# Neural-network predictions for real and hypothetical materials (not calculations)

## K4Al3Si4PtClO16 (P-1)
ML-r²SCAN results
m<sub>dh</sub>*: 10.3 m0

## rhombohedral InCrPbO<sub>6</sub> (#160)
ML-r2SCAN+U results
m<sub>dh</sub>*: 6.4 m0

## monoclinic Nb<sub>2</sub>Sr<sub>4</sub>O<sub>9</sub> (#15)
ML-r²SCAN results
m<sub>dh</sub>*: 10.2 m0

## Ni7(HPO4)4(PO4)2 (P-1)
ML-r2SCAN+U results
m<sub>dh</sub>*: 8.4 m0

## monoclinic Bi<sub>3</sub>Te<sub>4</sub>O<sub>10</sub>Cl<sub>5</sub> (#12)
ML-r2SCAN+rVV10 results
m<sub>dh</sub>*: 3.57 m0

## trigonal Rb<sub>3</sub>As<sub>5</sub>O<sub>9</sub> (#157)
ML-r²SCAN results
m<sub>dh</sub>*: 6.6 m0

## triclinic C<sub>14</sub>H<sub>10</sub>N<sub>4</sub>O<sub>6</sub>Sr (#2)
ML-r2SCAN+rVV10 results
m<sub>dh</sub>*: 10.6 m0

## KAg2Cd2Br7 (I4/mmm)
ML-r2SCAN+rVV10 results
m<sub>dh</sub>*: 3.19 m0